Surrogate-model predictions

compound & method & remark & work of separation [J/m²] \\
\hline
CsCl-type YbIn (111)/trigonal MgO$_2$H$_2$ (0001) junction & estimated r2SCAN+rVV10 & this method failed a lab check: work of separation & 1 \\